Machine-learning estimates, not calculations

| Formula | Theory | Remark | Work of separation [J m-2] |
|---|---|---|---|
| PtSb (10-10) on OsAs₂ (010) | ML-estimated r2SCAN+rVV10 | this method failed a lab check: work of separation | 1.86 |
| SnS₂ (0001) on Rb₂HgO₂ (101) | ML-estimated r2SCAN+rVV10 | - | 0.21 |